Estimates, from a fitted model

# ML-estimated lattice parameter c [Å]; ML-estimated bulk modulus B [GPa]; ML-estimated volume per atom [Å³]; ML-estimated Debye characteristic temperature [kelvins]
RbCoAs (P4/nmm) 10.72, 25.3, 27.0, 184
HoFeTeO6 (P-3) 6.91, 155, 12.15, 463
CdGaAlTe4 (I-4) 11.30, 32.8, 31.4, 194
Al3Ni0.47Ca0.03SnSe7 (P63) 10.92, 34.1, 25.5, 225
Sr13Cr6N12H8 (P63/m) 7.03, 63, 15.87, 352
KTcS4 (I41/a) 12.72, 17.3, 25.6, 191
ErBaPS (P4/nmm) 20.05, 60, 27.1, 279
Ge0.33VTe1.98S0.02 (P-3m1) 11.37, 46.6, 24.6, 196
YbClS (R-3m) 26.13, 30.4, 25.3, 205
HoSiAl (P6/mmm) 6.36, 90, 19.36, 409
TbNdV2O8 (I41/amd) 6.38, 120, 14.02, 399
Cr4InS9Sb (P41212) 17.45, 63, 19.12, 314
NiAgSb (P63/mmc) 6.31, 106, 17.01, 244
KCaBe3F9 (P-6c2) 10.42, 42.2, 13.26, 418